Surrogate-model predictions

## ferroelectric orthorhombic hafnium oxide, hafnium divacancy (VHf–VHf)
ML-predicted HSE06 results
E_b (V_{Hf}′ + V_{Hf}′ -> (V_{Hf}-V_{Hf})′′, energy released on pairing): 1.39 eV

## 4H-SiC [P63mc], O on Si's site next to interstitial F
estimated HSE06 results
E_b (neutral defects, energy released on pairing): 3.84 eV

## diamond cubic Si [Fd-3m], interstitial C next to interstitial Si
ML-estimated HSE06 results
E_b (C_{i}^{×} + Si_{i}^{•} -> (C_{i}-Si_{i})^{•}, energy released on pairing): 3.22 eV

## baddeleyite (zirconia), substitutional Ti on the Zr site complexed with a Mn interstitial (Ti_{Zr}–Mn_{i})
ML-estimated HSE06 results
E_b (Ti_{Zr}′ + Mn_{i}^{×} -> (Ti_{Zr}-Mn_{i})′, energy released on pairing): 0.5 eV

## AlN (aluminum nitride), substitutional Cl on the N site complexed with substitutional Si on the Al site (ClN–SiAl)
estimated HSE06 results
E_b (neutral defects, energy released on pairing): 1.54 eV

## GaAs (gallium arsenide), F interstitial complexed with a Li interstitial (F_{i}–Li_{i})
ML-estimated HSE06 results
E_b (neutral defects, energy released on pairing): 1.79 eV

## corundum (alumina), substitutional Mg on the Al site complexed with a Be interstitial (Mg_{Al}–Be_{i})
ML-estimated HSE06 results
E_b (Mg_{Al}′ + Be_{i}^{••} -> (Mg_{Al}-Be_{i})^{•}, energy released on pairing): 1.21 eV

## GaN (gallium nitride), substitutional Be on the Ga site complexed with substitutional Ti on the Ga site (BeGa–TiGa)
ML-estimated HSE06 results
E_b (Be_{Ga}′ + Ti_{Ga}^{•} -> (Be_{Ga}-Ti_{Ga})^{×}, energy released on pairing): 0.58 eV

## alpha-quartz silica, substitutional C on the O site complexed with substitutional Sc on the Si site (CO–ScSi)
ML-HSE06 results
E_b (neutral defects, energy released on pairing): 2.56 eV

## diamond-cubic Ge [Fd-3m], F on Ge's site next to In on Ge's site
estimated HSE06 results
E_b (neutral defects, energy released on pairing): 1.98 eV

## beta-gallium oxide [C2/m], substitutional Sr on the Ga site complexed with a N interstitial (Sr_{Ga}–N_{i})
ML-predicted HSE06 results
E_b (E_F at the CBM, energy released on pairing): -0.13 eV